Estimated by a model fitted to DFT

Calculations on a monoclinic As2Se3 (010)/cubic Xe (110) stack with estimated r2SCAN+rVV10 yield an ideal work of separation (W_sep) of 0.16 J m⁻². Calculations on a hexagonal TaS2 (0001)/rhombohedral Bi (0001) stack with estimated r2SCAN+rVV10 yield an ideal work of separation (W_sep) of 0.54 J m⁻². Calculations on a cubic Ta3Al2C (100)/tetragonal LiOH (001) stack with estimated r2SCAN+rVV10 (remark: this method failed a lab check: work of separation) yield an ideal work of separation (W_sep) of 0.86 J m⁻². With estimated r2SCAN+rVV10, we obtain for P6/mmm LaGa2(10-12) on F-43m NbRuSb(100) (remark: this method failed a lab check: work of separation) an ideal work of separation (W_sep) of 2.42 J m⁻². Calculations on a hexagonal Mg (0001)/fcc Pb (100) stack with estimated r2SCAN+rVV10 yield an ideal work of separation (W_sep) of 1 J m⁻². Calculations on an orthorhombic RuGa2 (001)/rock-salt TbN (100) stack with estimated r2SCAN+rVV10 yield an ideal work of separation (W_sep) of 1.75 J m⁻². Calculations on a tetragonal Ti2N (111)/orthorhombic Ag2SiO3 (001) stack with estimated r2SCAN+rVV10 (remark: this method failed a lab check: work of separation) yield an ideal work of separation (W_sep) of 3.44 J m⁻². Calculations on a cubic FeCo (110)/chalcopyrite CuBS2 (101) stack with estimated r2SCAN+rVV10 (remark: this method failed a lab check: work of separation) yield an ideal work of separation (W_sep) of 2.07 J m⁻². With estimated r2SCAN+rVV10, we obtain for Rh (111) on top of MgAl2O4 (001) (remark: this method failed a lab check: a work of adhesion's change between two substrates) a separation work of 1.13 J m⁻². With estimated r2SCAN+rVV10, we obtain for Re(0001) on Al-ended Ta2AlC(0001) (211 MAX structure) (remark: this method has passed no lab check, and failed one on pairs that react) a separation work of 4.29 J m⁻². With estimated r2SCAN+rVV10, we obtain for a tetragonal LaOCl (001)/delafossite CuCrO2 (1-102) stack an ideal work of separation (W_sep) of 0.56 J m⁻². With estimated r2SCAN+rVV10, we obtain for a hexagonal AlB2 (10-11)/cubic CsPbF3 (110) stack (remark: this method failed a lab check: work of separation) an ideal work of separation (W_sep) of 0.78 J m⁻². Calculations on a tetragonal NbP (103)/cubic C (100) stack with estimated r2SCAN+rVV10 (remark: this method failed a lab check: work of separation) yield an ideal work of separation (W_sep) of 2.88 J m⁻². Calculations on P63/mmc InSe(0001) on P63mc GaN(10-10) with estimated r2SCAN+rVV10 yield an ideal work of separation (W_sep) of 0.36 J m⁻². With estimated r2SCAN+rVV10, we obtain for R-3c CaCO3(10-11) on Cmcm CsCuO(010) an ideal work of separation (W_sep) of 0.83 J m⁻². With estimated r2SCAN+rVV10, we obtain for Nb (110) on top of CaWO4 (001) (remark: this method failed a lab check: a work of adhesion's change between two substrates) a separation work of 1.61 J m⁻². With estimated r2SCAN+rVV10, we obtain for a cubic CdTe (110)/tetragonal AgInSe2 (101) stack an ideal work of separation (W_sep) of 0.53 J m⁻². Calculations on a cubic TiN (100)/monoclinic CuAl (001) stack with estimated r2SCAN+rVV10 yield an ideal work of separation (W_sep) of 1.62 J m⁻². Calculations on a bcc Ta (100)/cubic Nb3Al2C (100) stack with estimated r2SCAN+rVV10 yield an ideal work of separation (W_sep) of 4.6 J m⁻². Calculations on P42/n Zr3Si(100) on P43212 SiO2(001) with estimated r2SCAN+rVV10 (remark: this method failed a lab check: work of separation) yield an ideal work of separation (W_sep) of 3.17 J m⁻². Calculations on an AlB2-type YSi2 (10-10)/C15 NdPt2 (110) stack with estimated r2SCAN+rVV10 yield an ideal work of separation (W_sep) of 3.21 J m⁻². With estimated r2SCAN+rVV10, we obtain for a tetragonal Nb5Si3 (100)/hexagonal Zr (10-10) stack an ideal work of separation (W_sep) of 3.93 J m⁻². Calculations on a cubic BaSe (100)/hexagonal InGaO3 (10-12) stack with estimated r2SCAN+rVV10 yield an ideal work of separation (W_sep) of 0.74 J m⁻². With estimated r2SCAN+rVV10, we obtain for an orthorhombic ZrSi (010)/orthorhombic Ta3N5 (110) stack (remark: this method failed a lab check: work of separation) an ideal work of separation (W_sep) of 1.74 J m⁻².